Estimated by a model fitted to DFT

1. CaSe(100)/Sc2Te3(001): surrogate r2SCAN+rVV10 interface separation energy 0.38 J/m2
2. YbHg(100)/CaAgAs(10-10): surrogate r2SCAN+rVV10 (remark: this method failed a lab check: work of separation) interface separation energy 2.23 J/m2
3. NiAl(110) on top of cuprite-type Cu2O(111): surrogate r2SCAN+rVV10 (remark: this method failed a lab check: a work of adhesion's change between two substrates) work of interfacial separation per unit area 2.19 J/m2
4. TiPtGe(110)/orthorhombic BaTiO3(100): surrogate r2SCAN+rVV10 interface separation energy 2.03 J/m2